Surrogate-model predictions

Formula & Theory & Remark & Work of separation [J/m²] \\
\hline
Y$_2$BiO$_2$(001) on top of NbAu$_2$(11$\bar{2}$0) & ML-estimated r²SCAN+rVV10 & - & 3.09 \\
Zr$_5$Si$_3$(10$\bar{1}$0) on top of CuS$_2$(100) & ML-estimated r²SCAN+rVV10 & - & 4.24 \\
Fd-3m LiGa(110) on P63/mmc WSe2(0001) & ML-estimated r²SCAN+rVV10 & this method failed a lab check: work of separation & 0.38 \\
HfIr$_3$(110) on top of Bi$_2$In$_4$S$_9$(100) & ML-estimated r²SCAN+rVV10 & this method failed a lab check: work of separation & 1.88 \\
CoPt(101) on top of NbIr$_3$(111) & ML-estimated r²SCAN+rVV10 & - & 4.98 \\
In(101) on top of Pt(110) & ML-estimated r²SCAN+rVV10 & - & 3.77 \\
Ru$_2$B$_3$(10$\bar{1}$2) on top of SnO$_2$(101) & ML-estimated r²SCAN+rVV10 & this method failed a lab check: work of separation & 2.67 \\
NdCd(100) on top of SrHfO$_3$(010) & ML-estimated r²SCAN+rVV10 & this method failed a lab check: work of separation & 1.66 \\